Machine-learning estimates, not calculations

crystal; functional; remark; work of separation [J/m²]
CaCl₂(010) grown on MgO(100); ML-predicted r2SCAN+rVV10; -; 0.2
LaNi₂(100) grown on β-W(100); ML-predicted r2SCAN+rVV10; -; 4.6
Pm-3m Pd3Sn(100) on P-6m2 MoC(10-10); ML-predicted r2SCAN+rVV10; -; 4.6
Zr₂Si(101) grown on CoSn₂(101); ML-predicted r2SCAN+rVV10; -; 3.1
Os(0001) grown on SnSe(100) [Pnma]; ML-predicted r2SCAN+rVV10; this method failed a lab check: work of separation; 1.6
Rh(001) on a Ga-terminated Ti₂GaC(0001) substrate; ML-predicted r2SCAN+rVV10; this method has passed no lab check, and failed one on pairs that react; 5
PtIn₂(110) grown on BaAg₂(112); ML-predicted r2SCAN+rVV10; -; 1.6
AgScO₂(0001) grown on CaO₂(001); ML-predicted r2SCAN+rVV10; -; 0.9
Ho(101̄0) grown on SrCeN₂(101̄4); ML-predicted r2SCAN+rVV10; this method failed a lab check: work of separation; 2
R-3c Al2O3(01-12) on P63/mmc BaAgSb(10-10); ML-predicted r2SCAN+rVV10; -; 0.5
P42/mnm V8N(110) on I-42m Cu2CdGeTe4(110); ML-predicted r2SCAN+rVV10; this method failed a lab check: work of separation; 2.9
Pmmn Cu3Al(100) on Pm-3n Nb3Au(110); ML-predicted r2SCAN+rVV10; -; 3.8